rhombohedral NNpSi<sub>4</sub>Zr<sub>2</sub> [R-3m, rhombohedral] was studied in ML-r2SCAN meta-GGA, where its formation energy equals -0.8 eV per atom.